Predictions of a model fitted to DFT (not first-principles results):

Calculations on K1 Np1 O5 Ti1 [P-1] with ML-r2SCAN yield a Debye temperature from the mean phonon frequency of 622 K.
With ML-r2SCAN, we obtain for Cu3 Ga4 Ge8 La6 Zn9 [P4mm] an ε″ (interband, 0.5 eV) of 47.
With ML-r2SCAN+rVV10, we obtain for Mn1 S4 Ta1 [C2/m] a transverse sound velocity of 2.18 km s⁻¹.
With ML-r2SCAN, we obtain for CaPdRu9 [P63/mmc] a minimum Drude plasma frequency over polarization directions of 3.24 eV.